Estimated by a model fitted to DFT

zinc-blende SiC, complex of substitutional scandium on the carbon sublattice and a nitrogen interstitial; ML-HSE06 (remark: shallow levels aren't counted); ε(+3/+2) − E_V: 0.01 eV
wurtzite GaN, first-neighbour pair formed by the F_i defect and Nb substituting for Ga; surrogate HSE06 (remark: shallow levels aren't counted); position of the +1/0 level above the VBM: 2.47 eV
HfO2 (Pca21), nearest-neighbour pair of W substituting for Hf and La on the Hf sublattice; ML-estimated HSE06 (remark: shallow levels aren't counted); charge transition level (+2/+1) below the conduction band minimum: 5.63 eV
m-ZrO2, single Be interstitial directly beside an extra Co atom between lattice sites; estimated HSE06 (remark: shallow levels aren't counted); 0/-1 level relative to the VBM: 4.73 eV
wurtzite AlN (P63mc), As on N's site next to Ga on Al's site; ML-HSE06; binding energy for As_N(+3) + Ga_Al(0) → As_N–Ga_Al(+3): 0.4 eV
α-Al2O3 (R-3c), nearest-neighbour pair of F on the O sublattice and the In-on-Al substitution; estimated HSE06 (remark: shallow levels aren't counted); transition level above valence band (+1/-1): 6.59 eV
HfZrO4 (Pc), first-neighbour pair formed by an extra K atom between lattice sites and Li occupying one Hf site, an ordered alloy; ML-HSE06; fixed-charge binding energy (q = +1): 1 eV
diamond cubic Si (Fd-3m), V_Si-Ni_i complex; ML-predicted HSE06; binding energy of the complex formed via v_Si(-1) + Ni_i(0) → v_Si–Ni_i(-1): 1.48 eV
α-quartz SiO2, beryllium at a silicon site paired with a hydrogen atom at an interstitial site; ML-predicted HSE06; binding energy (positive if they attract) (Fermi level at mid-gap): 3.97 eV
bixbyite In2O3, Cl_O-Hf_In pair; estimated HSE06; E_B (neutral): -0.63 eV
wurtzite ZnO, Si substituting for Zn next to an interstitial F atom; ML-HSE06; binding energy of the neutral pair: 3 eV
zinc-blende SiGe (F-43m), Zn_Si substitutional defect paired with an extra N atom between lattice sites at nearest-neighbour distance, an ordered alloy; ML-estimated HSE06; association energy for Zn_Si(-1) + N_i(+1) → Zn_Si–N_i(0): 0.89 eV
β-Ga2O3 (C2/m), Fe_Ga-Cr_i complex; ML-predicted HSE06 (remark: shallow levels aren't counted); thermodynamic +2/+1 level above the valence band: 2.41 eV